Estimates, from a fitted model

For each compound: ML-estimated work function [electronvolts]; ML-estimated highest phonon frequency [cm⁻¹]; ML-estimated total thermal conductivity [W/(cm K)]
Cs2In8Se13: 4.77 250 0.0077
In0.94Sb0.06: 4.13 120 0.250
La3VZn15: 3.93 240 0.138
BaErAl3: 2.95 290 0.151
AlGeTe: 4.88 400 0.104
NiHgC4S4N4: 5.24 2200 0.0206
Nd1.06Ca3.94Ge4: 2.60 250 0.0269
Re9Si4 (Cmcm): 4.96 400 0.140